Estimated by a model fitted to DFT

Crystal & Symmetry & Case & Method & Remark & Result \\
\hline
rhombohedral LaAlO$_{3}$ & - & Na–Co complex (Na$_{\mathrm{La}}$–Co$_{\mathrm{i}}$) & ML-predicted HSE06 & shallow levels aren't counted & (2+/3+) CTL below the CBM 5.27 eV \\
diamond-cubic Ge & Fd-3m & Te on Ge's site next to a vacancy of Ge & surrogate HSE06 & shallow levels aren't counted & (0/+) CTL below the CBM 0.73 eV \\
alpha-Al2O3 & R-3c & As on O's site next to Mg on Al's site & ML-estimated HSE06 & shallow levels aren't counted & (+/2+) CTL below the CBM 6.05 eV \\
baddeleyite-type HfO$_{2}$ & - & Cu–O complex (Cu$_{\mathrm{Hf}}$–O$_{\mathrm{i}}$) & ML-HSE06 & shallow levels aren't counted & (0/+) CTL below the CBM 4.64 eV \\
β-Si$_{3}$N$_{4}$ & - & Zr–Li complex (Zr$_{\mathrm{Si}}$–Li$_{\mathrm{i}}$) & ML-HSE06 & shallow levels aren't counted & (3-/2-) CTL below the CBM 0.15 eV \\
AlAs & - & P–S complex (PAl–SAs) & estimated HSE06 & shallow levels aren't counted & (2+/3+) CTL below the CBM 2.01 eV \\
alpha-quartz SiO$_{2}$ & - & Ge–C complex (Ge$_{\mathrm{Si}}$–C$_{\mathrm{i}}$) & surrogate HSE06 & shallow levels aren't counted & (-/0) CTL below the CBM 2.5 eV \\
GaN & - & P–Sn complex (PGa–SnGa) & estimated HSE06 & shallow levels aren't counted & (+/3+) CTL below the CBM 0.85 eV \\
rutile SnO$_{2}$ & P4$_{2}$/mnm, no. 136 & Ag–B complex (AgSn–BSn) & ML-predicted HSE06 & shallow levels aren't counted & (-/0) CTL below the CBM 1.74 eV \\
InP & - & N–vacancy complex (NP–VIn) & ML-estimated HSE06 & shallow levels aren't counted & (0/+) CTL below the CBM 1.23 eV \\
Si & - & Mn–O complex (Mn$_{\mathrm{i}}$–O$_{\mathrm{i}}$) & ML-HSE06 & shallow levels aren't counted & (+/2+) CTL below the CBM 0.94 eV \\
molybdenite (MoS$_{2}$) & P6$_{3}$/mmc, no. 194 & Mn–Mn complex (Mn$_{\mathrm{Mo}}$–Mn$_{\mathrm{i}}$) & ML-HSE06 & shallow levels aren't counted & (0/+) CTL below the CBM 0.47 eV \\
GaAs & - & Al–As complex (Al$_{\mathrm{Ga}}$–As$_{\mathrm{i}}$) & ML-estimated HSE06 & shallow levels aren't counted & (0/+) CTL below the CBM 0.61 eV \\
antiferrodistortive SrTiO3 & - & As on O's site next to K on Ti's site & estimated HSE06 & shallow levels aren't counted & (0/2+) CTL below the CBM 1.67 eV \\
BN & F-43m & S on N's site next to Ta on B's site & ML-predicted HSE06 & shallow levels aren't counted & (-/0) CTL below the CBM 0.21 eV \\
monoclinic ZrO$_{2}$ & - & As–Si complex (AsZr–SiZr) & ML-estimated HSE06 & shallow levels aren't counted & (3-/-) CTL below the CBM 0.69 eV \\